Machine-learning estimates, not calculations

With estimated r²SCAN+rVV10, we obtain for Fm-3m Cu(110) on F-43m YNiSb(110) (remark: this method failed a lab check: work of separation) a work of separation of 2.56 J/m².
With estimated r²SCAN+rVV10, we obtain for an Au(100) [Fm-3m]/Pt3Te4(0001) [R-3m] stack a work of separation of 1.22 J/m².